crystal & space group & method & Young's modulus [GPa] \\
\hline
Th$_5$Np$_3$S$_8$ & R-3m & ML-r²SCAN & 110 \\